Output of a DFT surrogate for possibly hypothetical materials (not calculations):

With ML-r2SCAN, we obtain for V₅ZnSiO₁₂(001) (P1̄) an ionisation energy of 4.85 eV.